Properties predicted by machine learning

With ML-r2SCAN, we obtain for Sr2Co2Sn (space group C2/c) an interband ε2 (2 eV) of 17.1.

With ML-r2SCAN, we obtain for Ta4Mn5Zn (space group P4/mmm) an interband ε2 (2 eV) of 27.4.

With ML-r2SCAN, we obtain for ZnScAu<sub>2</sub> (space group Fm-3m) an interband ε2 (2 eV) of 6.32.

Calculations on Sn<sub>2</sub>CaSr<sub>2</sub>Sb<sub>4</sub> (space group C2/m) with ML-r2SCAN+rVV10 yield an interband ε2 (2 eV) of 13.9.

With ML-r2SCAN, we obtain for Zr3NbZn2 (space group P4/mmm) an interband ε2 (2 eV) of 19.8.

With ML-r2SCAN, we obtain for V<sub>4</sub>Ge<sub>2</sub>CN (space group P-3m1) an interband ε2 (2 eV) of 18.2.

Calculations on Sc2AgPd2 (space group P4/mbm) with ML-r2SCAN yield an interband ε2 (2 eV) of 11.5.

With ML-r2SCAN, we obtain for Y3In2GaPd2Au4 (space group Cccm) an interband ε2 (2 eV) of 12.5.

Calculations on Ru<sub>2</sub>PuSi<sub>2</sub> (space group I4/mmm) with ML-r2SCAN yield an interband ε2 (2 eV) of 18.0.

With ML-r2SCAN, we obtain for Ca3Ni7C2 (space group R-3m) an interband ε2 (2 eV) of 14.6.

With ML-r2SCAN, we obtain for Fe<sub>10</sub>Zn<sub>5</sub>Sc<sub>2</sub>Si<sub>2</sub> (space group P1) an interband ε2 (2 eV) of 19.3.

Calculations on Ti2Ni3Ge20Pt5 (space group Cmcm) with ML-r2SCAN yield an interband ε2 (2 eV) of 28.2.

Calculations on MnNi3Al4 (space group Pmmm) with ML-r2SCAN yield an interband ε2 (2 eV) of 12.7.

With ML-r2SCAN, we obtain for GaIn<sub>2</sub>Ti<sub>3</sub> (space group Cmmm) an interband ε2 (2 eV) of 18.8.

Calculations on Rh<sub>3</sub>In<sub>6</sub>Sc<sub>2</sub>Y (space group Cmcm) with ML-r2SCAN yield an interband ε2 (2 eV) of 20.1.

Calculations on V4W5Al (space group P4/mmm) with ML-r2SCAN yield an interband ε2 (2 eV) of 25.3.

With ML-r2SCAN, we obtain for Ru<sub>4</sub>TiSi<sub>3</sub> (space group Pmmm) an interband ε2 (2 eV) of 17.2.

Calculations on Sn4GePS2 (space group P2/m) with ML-r2SCAN yield an interband ε2 (2 eV) of 38.2.

With ML-r2SCAN, we obtain for Pt<sub>6</sub>Pd<sub>2</sub>NiS<sub>9</sub> (space group P-1) an interband ε2 (2 eV) of 17.3.

With ML-r2SCAN, we obtain for Ni<sub>14</sub>Fe<sub>3</sub>Ga<sub>2</sub>Ca (space group P4/mmm) an interband ε2 (2 eV) of 26.8.

Calculations on NiTaSi (space group F-43m) with ML-r2SCAN yield an interband ε2 (2 eV) of 14.6.

Calculations on Mo<sub>6</sub>TaHf (space group P2<sub>1</sub>/c) with ML-r2SCAN yield an interband ε2 (2 eV) of 25.9.

Calculations on LaMg4Co (space group Pmma) with ML-r2SCAN yield an interband ε2 (2 eV) of 19.3.

Calculations on AgCdAuGeTe4 (space group I-4, no. 82) with ML-r2SCAN yield an interband ε2 (2 eV) of 5.95.

Calculations on Zr<sub>14</sub>Sb<sub>5</sub>Pd<sub>12</sub> (space group Cm) with ML-r2SCAN yield an interband ε2 (2 eV) of 18.0.

Calculations on Mg4Al12ZnAu3 (space group I4/mmm) with ML-r2SCAN yield an interband ε2 (2 eV) of 31.9.

With ML-r2SCAN, we obtain for CoGe<sub>3</sub> (space group P-62m) an interband ε2 (2 eV) of 34.0.

Calculations on Ni8Al2Sb (space group C2/m) with ML-r2SCAN yield an interband ε2 (2 eV) of 15.0.

With ML-r2SCAN, we obtain for Sc32Al7GaSb4 (space group P42/mmc) an interband ε2 (2 eV) of 16.1.

With ML-r2SCAN, we obtain for Pt<sub>4</sub>Sn<sub>2</sub>Fe<sub>4</sub>Ga<sub>6</sub>Sr (space group I-43m) an interband ε2 (2 eV) of 22.2.

With ML-r2SCAN, we obtain for NbTiSi<sub>2</sub>N<sub>2</sub> (space group P4mm) an interband ε2 (2 eV) of 13.4.

Calculations on YAsS (space group Pnma) with ML-r2SCAN yield an interband ε2 (2 eV) of 13.3.